Estimates, from a fitted model

Each compound, then its ML-estimated incompressibility [GPa]
KI3, 7.3
Tm2Tb2TeO5, 110
Ir3MnMgO7, 190
BiMnO2I, 48
LiBaI3O11, 37
Tl2Pd0.92Sn0.08Cl4, 15
Mg0.95Be0.05H1.96, 50
Mn0.792V0.008Co6.32W0.88, 210
Cu4La3Ge4, 90
Zr2.86F3.3O0.7, 100
P4BrSe6H4N, 15
TaGdMn2O6, 150
IrCe2Mo2, 120
LuMg2Bi2 [P-3m1], 44
NaRuN2O8, 22
Fe3P0.2S0.8, 140
Gd2SnO5, 140
BiTa3S6, 73
Ga3Ce8, 36
LaGeI4, 19
SnCrLi, 52
Li0.06Co0.94O, 170
RuSeO4, 51
Cu2SiO4, 100
Ni4CeGe2, 130
Ag0.85Li0.15Br, 32
KTmO2, 90
MnPbO3, 90
Fe85Ge15 [Im-3m], 140
Ba0.92Ni4Sb4.58Ge7.42, 100
TaEuO4, 170
MgBr2O6, 21